Machine-learning estimates, not calculations

Calculations on P4_2/mnm IrO2(100)/R-3m RbLaO2(10-14) with surrogate r²SCAN+rVV10 (remark: this method failed a lab check: work of separation) yield an ideal work of separation of 1.09 J/m².
With surrogate r²SCAN+rVV10, we obtain for Pm-3m Ni3Si(110)/I4/mmm In(001) an ideal work of separation of 3.13 J/m².
Calculations on Pm-3m ZrIr3(100)/P6_3/mmc Co(0001) with surrogate r²SCAN+rVV10 yield an ideal work of separation of 4.61 J/m².
Calculations on P-43n Ag3PO4(110)/Fd-3m ZnGa2O4(110) with surrogate r²SCAN+rVV10 yield an ideal work of separation of 1.15 J/m².
With surrogate r²SCAN+rVV10, we obtain for CuPd(110)/W-terminated WC(0001) (tungsten carbide structure) (remark: this method has passed no lab check, and failed one on pairs that react) an ideal work of separation of 4.57 J/m².
Calculations on Pbcn W2C(010)/Cmcm ZrSi(001) with surrogate r²SCAN+rVV10 yield an ideal work of separation of 4.27 J/m².
With surrogate r²SCAN+rVV10, we obtain for Pna2_1 BiInO3(100)/Pnma CaSnO3(010) an ideal work of separation of 1.54 J/m².
With surrogate r²SCAN+rVV10, we obtain for Pnma MoGe2(001)/R-3m CaGa2As2(11-20) (remark: this method failed a lab check: work of separation) an ideal work of separation of 1.7 J/m².